Cu3PS4 [Pmn21], interstitial H, in the growth that favours it most | ML-r2SCAN with HSE06 band edges (remark: further charges may be stable) | formation energy with Fermi level in mid gap 1.9 eV
monoclinic N1 S1 Ta1 [P21/c], tantalum-site titanium (TiTa), in the growth that favours it most | ML-r2SCAN with HSE06 band edges (remark: further charges may be stable) | formation energy with Fermi level in mid gap 1.2 eV